compound & symmetry & case & functional & remark & result \\
\hline
Ho2Ni2In & P4/mbm & - & ML-DFT (r2SCAN) & - & interband part of Im ε(ω) at a photon energy of 1 eV 39 \\
TlHg2Nb3O10 & P3m1 & at 300 K & ML-DFT (r2SCAN) & - & heat-capacity-weighted anharmonic phonon linewidth as a percentage of frequency 6.7 \\
K$_4$Y$_3$BiS$_8$ & R$\bar{3}$m, #166 & - & ML-r2SCAN + spin-orbit coupling & - & valence-band spin-splitting strength α$_v$ 0.000 eV Å \\
La$_4$TiIn$_5$ & P422, #89 & - & ML-DFT (r2SCAN) & - & 66 component of the elastic stiffness tensor in Voigt notation 38 GPa \\
Be$_2$Ge$_2$AsP$_3$ & C2, #5 & tellurium at the phosphorus position (TeP), in the growth regime where the defect forms most readily & ML-r2SCAN with HSE06 band edges & further charges may be stable & defect formation energy at the valence band maximum (q = 0) 2.1 eV \\
Mg4Ag15Sn & P4/mmm & - & ML-DFT (r2SCAN) & - & predicted E$_g$^SOC 0.0 eV \\
RuCuTe$_4$ & C2/m, #12 & - & ML-r2SCAN+rVV10 & - & highest plasma frequency ω$_p$ in any direction 4.0 eV \\
CsY2InSe4 & P-6m2 & - & ML-r2SCAN+rVV10 & - & m$_e$* (∥ ab) 0.6 mₑ \\
GaCo$_5$ & P$\bar{3}$m1, #164 & - & ML-r2SCAN+rVV10 & - & absolute value of the spin polarization at E$_F$ 62 % \\
orthorhombic Bi$_2$S$_3$(100)/cubic AlAs(110) interface, fit 2 & - & - & ML-r2SCAN+rVV10 & - & interface dipole potential -0.7 eV \\
AlGeF6 & P-1 & - & ML-r2SCAN+U and HSE06 & - & max. polar LO freq. 747 cm-1 \\
Sb(0001)/C-terminated WC(0001) interface & - & - & ML-r2SCAN+rVV10 & this method failed a lab check & wetting angle θ 0 ° \\